Estimated by a model fitted to DFT

Q: What does ML-r2SCAN+rVV10 give for bcc W (100) on top of tetragonal AgYTe$_{2}$ (101) (remark: this method failed a lab check: work of separation)?
A: The interface separation energy is 2.2 J/m².

Task: estimate the ML-r2SCAN+rVV10 result for cubic LaCd (100) on top of monoclinic Ni$_{3}$Sn$_{4}$ (100).
Answer: interface separation energy 2.8 J/m²

Task: estimate the ML-r2SCAN+rVV10 result for P-6m2 NbN(10-12) on I-42d AgGaS2(101) (remark: this method failed a lab check: work of separation).
Answer: interface separation energy 2.9 J/m²

Task: estimate the ML-r2SCAN+rVV10 result for P-3m1 Ta2C(10-10) on C2/c GdNbO4(110) (remark: this method failed a lab check: work of separation).
Answer: interface separation energy 2.2 J/m²

Task: estimate the ML-r2SCAN+rVV10 result for cubic VN (100) on top of tetragonal Pb$_{2}$ZrTiO$_{6}$ (110) [perovskite (100)] (remark: this method failed a lab check: work of separation).
Answer: interface separation energy 2.4 J/m²

Q: What does ML-r2SCAN+rVV10 give for orthorhombic Bi$_{2}$GeO$_{5}$ (100) on top of tetragonal ZnSiAs$_{2}$ (100)?
A: The interface separation energy is 0.8 J/m².

Task: estimate the ML-r2SCAN+rVV10 result for the BaF$_{2}$ (111) (fluorite structure)–Ni (001) interface (remark: this method failed a lab check: a work of adhesion's change between two substrates).
Answer: work of interfacial separation per unit area 0.7 J/m²

Q: What does ML-r2SCAN+rVV10 give for monoclinic Ir$_{4}$Si$_{5}$ (10$\bar{1}$) on top of bcc Nb (110)?
A: The interface separation energy is 4.2 J/m².